formula  space group  system  method  result
SrHg2P2  P-3m1  -  ML-HSE  refractive index anisotropy (Δn) 0.209
La₂GaNbO₇  No. 74  T = 300 K  ML-r²SCAN  frequency at which the normalised accumulated lattice thermal conductivity reaches 90% 301 cm^-1
TiSnTe₃ (201) surface  No. 62  -  ML-r²SCAN+rVV10  predicted surface band gap 0.13 eV
Ta₃In₃B₇Au₃  No. 164  -  ML-r²SCAN  ε2 at 1.25 eV excluding the intraband (Drude) term 32.6
Sr2CdGe3Rh6Au2  Immm  -  ML-r²SCAN  average interband contribution to Im(ε) in the 800–2500 nm range 36.2
TiV₂Rh  No. 216  -  ML-r²SCAN  total solar absorptance of an opaque surface 36.0 %
Ba₅Bi₆Sb₄Au₁₀  No. 156  -  ML-r²SCAN  vl 2.79 km s⁻¹
K₂RbAuS₂  No. 167  -  ML-r²SCAN+rVV10 shifted to the HSE06 gap  Δn (long-wavelength limit) 0.31